Surrogate-model predictions

- orthorhombic molybdenum trioxide (100) on tetragonal CuBSe2(101): surrogate r2SCAN+rVV10 work of separation 0.55 J/m²
- orthorhombic KAs(001) on tetragonal Ca4Sb2O(001): surrogate r2SCAN+rVV10 work of separation 0.46 J/m²
- L12 HfIr3(100) on tetragonal Rb2HgO2(110): surrogate r2SCAN+rVV10 (remark: this method failed a lab check: work of separation) work of separation 2.22 J/m²
- hexagonal Ti2InN(0001) on α-Al(100): surrogate r2SCAN+rVV10 work of separation 4.1 J/m²
- WC-type molybdenum phosphide (10-10) on monoclinic yttrium orthosilicate (10-1): surrogate r2SCAN+rVV10 (remark: this method failed a lab check: work of separation) work of separation 0.94 J/m²
- Ti(0001) on ZrO2(210) (polar orthorhombic hafnia structure): surrogate r2SCAN+rVV10 (remark: this method failed a lab check: a work of adhesion's change between two substrates) work of separation 2.51 J/m²
- titanium carbide (001)/antimony(0001) interface: surrogate r2SCAN+rVV10 (remark: this method has passed no lab check, and failed one on pairs that react) work of separation 0.7 J/m²
- L21 Co2FeAl(110) on trigonal barium zincate (01-12): surrogate r2SCAN+rVV10 (remark: this method failed a lab check: work of separation) work of separation 1.56 J/m²
- tetragonal titanium hydride (101) on hexagonal beryllium oxide (0001)B: surrogate r2SCAN+rVV10 (remark: this method failed a lab check: work of separation) work of separation 0.85 J/m²
- tetragonal BaNb4O6(100) on L21 Co2MnGe(100): surrogate r2SCAN+rVV10 work of separation 3.97 J/m²
- monoclinic CuAl(10-1) on cubic cobalt aluminide (110): surrogate r2SCAN+rVV10 work of separation 3.4 J/m²
- Fd-3m HfMo2(100) on Imm2 Cu2SnTe3(101): surrogate r2SCAN+rVV10 work of separation 3.04 J/m²
- A15 trichromium silicide (111) on tetragonal CdZnTe2(100) [zincblende (110)]: surrogate r2SCAN+rVV10 (remark: this method failed a lab check: work of separation) work of separation 2.01 J/m²
- I4/mcm CuAl2(110) on P63/mmc Li3P(0001): surrogate r2SCAN+rVV10 (remark: this method failed a lab check: work of separation) work of separation 1.01 J/m²
- hexagonal carbon(0001) on orthorhombic strontium zinc oxide (001): surrogate r2SCAN+rVV10 (remark: this method failed a lab check: work of separation) work of separation 0.37 J/m²
- anti-ThCr2Si2-type Gd2BiO2(001) on hexagonal titanium diboride (10-11): surrogate r2SCAN+rVV10 work of separation 2.64 J/m²